{"compound": "crystalline NbPt on amorphous HfO2 with 4.5 O/nm² between them", "method": "ML-r2SCAN meta-GGA", "remark": "a learned potential made the glass; this method failed a lab check", "effective work function [eV]": 4.5}
{"compound": "HfSe3Sr", "space_group": "Pnma", "method": "ML-r2SCAN meta-GGA", "predicted band gap [eV]": 0.9}
{"compound": "Ag3Cl6Y (0001)", "space_group": "R-3", "method": "ML-r2SCAN meta-GGA", "ionization potential [eV]": 7.1}
{"compound": "Hf2Te31Ti14V7", "space_group": "P2/m", "method": "ML-r2SCAN meta-GGA", "predicted band gap [eV]": 0.0}
{"compound": "BaPd3Si2", "space_group": "C2/m", "method": "ML-r2SCAN meta-GGA", "formation energy [eV per atom]": -0.7}
{"compound": "BiPt8TeYb (110)", "space_group": "Cmcm", "method": "ML-r2SCAN meta-GGA", "work function [eV]": 4.6}
{"compound": "Co3Cu2O5", "space_group": "R3m", "method": "ML-r²SCAN+U", "formation energy [eV per atom]": -1.1}
{"compound": "NiSbBO5", "space_group": "C2/c", "system": "Al on Ni's site, in the growth that favours it most", "method": "ML-r²SCAN with HSE06 band edges", "remark": "further charges may be stable", "formation energy with Fermi level in mid gap [eV]": 0.6}
{"compound": "fcc Ru", "system": "isolated Sr solute atom", "method": "ML-r2SCAN meta-GGA", "heat of solution from its element [eV]": 4.3}
{"compound": "Bi", "space_group": "R-3m", "system": "isolated Zr solute atom", "method": "ML-r²SCAN+rVV10", "heat of solution from its element [eV]": 0.8}
{"compound": "Al80Ni11Sr9 glass", "method": "ML-r2SCAN meta-GGA", "remark": "a learned potential made the glass", "formation energy [eV/atom]": -0.1}
{"compound": "CuGaMnRh (110)", "space_group": "I-4m2", "method": "ML-r2SCAN meta-GGA", "work function [eV]": 4.5}